Approximate values: calculated results with some random noise added.

In approximate r2SCAN, the segregation energy at the most favorable site associated with Bi solute in Co at 850 K is about -1.45 eV.
For Os in Au at 900 K, approximate r2SCAN gives the segregation energy at the most favorable site as -0.05 eV.
Approximate r2SCAN segregation energy at the most favorable site for Ti in Pt at 500 K: about -0.04 eV.
Checked the approximate r2SCAN segregation energy at the most favorable site for Ru solute in Co at 400 K and got about -0.82 eV.
In the case of Ta solute in Ti at 850 K, the segregation energy at the most favorable site from approximate r2SCAN is about -0.24 eV.
For Ga solute in Pd at 650 K, the segregation energy at the most favorable site expected from approximate r2SCAN is -1.0 eV.
This section concerns the Rh impurity in HCP Co at T = 600 K, whose segregation energy at the most favorable site in approximate r2SCAN is about -0.61 eV.
Applied to Ir solute in Ru at 900 K, approximate r2SCAN gives the segregation energy at the most favorable site as about 0.3 eV.
Q: What is the approximate r2SCAN segregation energy at the most favorable site for O solute in Ru at 400 K? A: about -1.9 eV.
Going by approximate r2SCAN, the segregation energy at the most favorable site for Sc solute in Pd at 900 K should be -0.2 eV.
For the segregation energy at the most favorable site of Pt solute in W at 800 K, approximate r2SCAN yields -2.2 eV.
For Re solute in Co at 450 K, approximate r2SCAN gives the segregation energy at the most favorable site as -0.6 eV.
Turning to Ga solute in Ru at 800 K, the approximate r2SCAN segregation energy at the most favorable site amounts to about -0.86 eV.
For Te in Co at 800 K, the segregation energy at the most favorable site at the approximate r2SCAN level of theory is about -1.18 eV.
With exchange and correlation described by approximate r2SCAN, the segregation energy at the most favorable site for Sb solute in Ir at 750 K is -1.3 eV.
